1. AgC8N11 (P-1, #2): ML-DFT-r2SCAN stiffness coefficient c11 22 GPa
2. Fe2Re5W5 (Pm, #6): ML-DFT-r2SCAN stiffness coefficient c11 520 GPa
3. Zr2TiPd (P4mm, #99): ML-DFT-r2SCAN stiffness coefficient c11 176 GPa
4. ThCu2Ir (R-3m): ML-DFT-r2SCAN stiffness coefficient c11 217 GPa